Machine-learning estimates, not calculations

La on the Ga sublattice and one Zr atom in place of a host Ga atom on neighbouring sites in InGaZnO4 [P2/m] (an ordered alloy) was studied in ML-estimated HSE06, where its binding energy (positive if they attract) (between neutral defects) equals 0.19 eV.

Within ML-estimated HSE06, the 1NN complex of the N_i defect with Hf substituting for B in hexagonal BN is found to have a fixed-charge binding energy for Hf_B(+1) + N_i(-1) → Hf_B–N_i(0) of 2.74 eV.

Within ML-predicted HSE06, hafnium at a gallium site beside a C_Ga substitution in zinc-blende GaAs is found to have a binding energy for E_F pinned at the valence band's top of -0.1 eV.

Within ML-HSE06, a single Mn atom replacing Si next to the Sn_Zr substitutional defect in zircon, ZrSiO4 is found to have a binding energy (positive if they attract) (Fermi level at mid-gap) of 0.34 eV.

A C_O substitution next to a Li_i interstitial in HfZrO4 [Pc] (an ordered alloy) was studied in surrogate HSE06, where its fixed-charge binding energy (q = -1) equals 0.64 eV.

C replacing an O atom next to a Se_O substitution in polar orthorhombic HfO2 was studied in ML-estimated HSE06, where its binding energy for C_O(+6) + Se_O(0) → C_O–Se_O(+6) equals 1.27 eV.

Within ML-predicted HSE06, a single Be atom replacing Sn adjacent to the Na_i defect in rutile SnO2 [P42/mnm] is found to have a complex binding energy, Be_Sn(-1) + Na_i(+1) → Be_Sn–Na_i(0) of 1.18 eV.

Within surrogate HSE06, Zn on In's site next to interstitial H in In0.5Ga0.5As, with In and Ga in alternate (001) planes (the real alloy is mostly random) is found to have an energy gain upon Zn_In(-1) + H_i(+1) → Zn_In–H_i(0) of 0.69 eV.

Within estimated HSE06, Sn on Ge's site next to Sr on Ge's site in quartz-type GeO2 is found to have a binding energy (positive if they attract) (Sn_Ge(0) + Sr_Ge(-1) → Sn_Ge–Sr_Ge(-1)) of 0.26 eV.

A manganese interstitial beside a fluorine atom occupying an oxygen site in α-Al2O3 was studied in ML-HSE06, where its binding energy (positive if they attract) (F_O(+1) + Mn_i(+1) → F_O–Mn_i(+2)) equals -0.24 eV.

Within ML-HSE06, the Li_i-Na_i complex in zinc-blende ZnTe is found to have an energy gain upon Li_i(+1) + Na_i(+1) + 2 e⁻ → Li_i–Na_i(0) of -0.03 eV.

Within ML-HSE06, the Be_O-Mo_Be complex in wurtzite BeO [P63mc] is found to have a binding energy (positive if they attract) (between neutral defects) of 5.73 eV.

Y on the Zr sublattice paired with Na on the Zr sublattice at nearest-neighbour distance in monoclinic ZrO2 [P21/c] was studied in surrogate HSE06, where its binding energy at E_F = the host's own trapped hole's level equals 0.15 eV.

A missing Ca atom beside B replacing a Ca atom in CaF2 [Fm-3m] was studied in ML-HSE06, where its complex binding energy with E_F at the conduction band's bottom equals -0.67 eV.

Within estimated HSE06, Mg on Ga's site next to Zr on Ga's site in α-GaN is found to have a binding energy (positive if they attract) (between neutral defects) of 3.6 eV.

Within ML-estimated HSE06, one Sc atom in place of a host Al atom directly beside Ca substituting for Al in wurtzite AlN [P63mc] is found to have a binding energy for Ca_Al(+1) + Sc_Al(0) → Ca_Al–Sc_Al(+1) of 0.06 eV.